Surrogate-model predictions

Compound, Functional, Remark, Work of separation [J/m²]
TiS3(101) (P21/m) covered by BaAg5(11-21) (P6/mmm), ML-predicted r²SCAN+rVV10, this method failed a lab check: work of separation, 0.9
NaCl(100) (Fm-3m) covered by W2B(001) (I4/mcm), ML-predicted r²SCAN+rVV10, this method failed a lab check: work of separation, 0.5
In(101) on PtSi(011) (MnP structure), ML-predicted r²SCAN+rVV10, "this method has passed no lab check, and failed one on pairs that react", 1.6
CdS(111)B (F-43m) covered by CdSe(10-10) (P63mc), ML-predicted r²SCAN+rVV10, -, 0.7
In(101) (I4/mmm) covered by PtIn2(110) (Fm-3m), ML-predicted r²SCAN+rVV10, -, 1.4
K2PtS2(011) (Immm) covered by TaB(111) (Cmcm), ML-predicted r²SCAN+rVV10, this method failed a lab check: work of separation, 0.9
TiTe2(0001) (P-3m1) covered by Ti2Se(010) (Pnnm), ML-predicted r²SCAN+rVV10, -, 1.3
Ir4Si5(001) (P21/m) covered by TiC(100) (Fm-3m), ML-predicted r²SCAN+rVV10, -, 3
TaN(11-20) (P-62m) covered by LiZn(110) (Fd-3m), ML-predicted r²SCAN+rVV10, -, 2.2
CuI(110) (F-43m) covered by TiRu(110) (Pm-3m), ML-predicted r²SCAN+rVV10, this method failed a lab check: work of separation, 1.6
Imm2 Cu2GeTe3(101) on Fm-3m Ni(111), ML-predicted r²SCAN+rVV10, -, 2.1
F-43m ZnS(110) on Pm-3m Na3OCl(110), ML-predicted r²SCAN+rVV10, -, 0.7
Nb(110) on RuB2(110) (ruthenium diboride structure), ML-predicted r²SCAN+rVV10, "this method has passed no lab check, and failed one on pairs that react", 5
R-3m PdCoO2(0001) on P63/mmc GaS(0001), ML-predicted r²SCAN+rVV10, this method failed a lab check: work of separation, 1.8
Fm-3m Rh(100) on Pm-3m LaMg(110), ML-predicted r²SCAN+rVV10, -, 4.3
InPS4(100) (I-4) covered by AlTi4N3(0001) (P63/mmc), ML-predicted r²SCAN+rVV10, this method failed a lab check: work of separation, 3.3